Estimates from a network trained on simulations for real and hypothetical materials (not calculations).

Within ML-PBEsol, Fe₂S₃ (space group No. 166) is found to have a shear modulus of 38 GPa.
Within ML-r2SCAN+U, Tl₄BSnO₆ (space group No. 38) is found to have a shear modulus of 17 GPa.
Within ML-r2SCAN, La₄NiIrIn₂ (space group No. 187) is found to have a shear modulus of 13 GPa.
Ca₂RhTa (space group No. 11) was studied in ML-r2SCAN, where its shear modulus equals 22 GPa.
Within ML-r2SCAN+rVV10, La₂NiP (space group No. 11) is found to have a shear modulus of 27 GPa.
Ti₃VSb₈ (space group No. 89) was studied in ML-r2SCAN+rVV10, where its shear modulus equals 59 GPa.
Sc₄Bi₃Sb (space group No. 221) was studied in ML-r2SCAN+rVV10, where its shear modulus equals 40 GPa.
Zr₂AuGa₃ (space group No. 115) was studied in ML-r2SCAN+rVV10, where its shear modulus equals 61 GPa.
Within ML-r2SCAN, InZr₄ (space group No. 87) is found to have a shear modulus of 39 GPa.
Within ML-r2SCAN+rVV10, MnGeB (space group No. 164) is found to have a shear modulus of 77 GPa.
Within ML-r2SCAN, BaW7 (space group Im-3m) is found to have a shear modulus of 63 GPa.
Within ML-r2SCAN, SrInCu₈Sn₂Pd₂ (space group No. 12) is found to have a shear modulus of 37 GPa.